These calculated values have been blurred a little, so none is exact

m-hafnia, complex of silicon substituting for hafnium and a hafnium vacancy defect
functional: approximate HSE06
remark: Si_Hf–v_Hf(-4) may not be converged; Si_Hf–v_Hf can rearrange into a lower defect
transition level above valence band (-3/-4): 1.55 eV